Estimates for ideal, clean interfaces

Calculations on LiGa(111) (Fd$\bar{3}$m)/Cs(110) (Im$\bar{3}$m) with ML-estimated r²SCAN+rVV10 yield a work of separation per unit area of 0.38 J/m².
Calculations on P-6m2 TaN(11-20) on P63/mmc Mg(10-10) with ML-estimated r²SCAN+rVV10 yield a work of separation per unit area of 2.98 J/m².
With ML-estimated r²SCAN+rVV10, we obtain for Pm-3m SmRh(110) on Fd-3m Gd2Ti2O7(100) (remark: this method failed a lab check: work of separation) a work of separation per unit area of 1.66 J/m².
With ML-estimated r²SCAN+rVV10, we obtain for HfB$_{12}$(111) (Fm$\bar{3}$m)/MoSe$_2$(0001) (P6$_3$/mmc) (remark: this method failed a lab check: work of separation) a work of separation per unit area of 0.58 J/m².
With ML-estimated r²SCAN+rVV10, we obtain for Th(111) (Fm$\bar{3}$m)/CrO$_2$(101) (P4$_2$/mnm) a work of separation per unit area of 4.04 J/m².
With ML-estimated r²SCAN+rVV10, we obtain for Ti(10$\bar{1}$0) (P6$_3$/mmc)/Ca$_4$As$_2$O(001) (I4/mmm) (remark: this method failed a lab check: work of separation) a work of separation per unit area of 1.91 J/m².
Calculations on PtGe$_2$(110) (Pnnm)/AlB$_2$(10$\bar{1}$2) (P6/mmm) with ML-estimated r²SCAN+rVV10 yield a work of separation per unit area of 1.96 J/m².
With ML-estimated r²SCAN+rVV10, we obtain for Mo(111) (Im$\bar{3}$m)/Sr$_2$NI(10$\bar{1}$4) (R$\bar{3}$m) (remark: this method failed a lab check: work of separation) a work of separation per unit area of 1.65 J/m².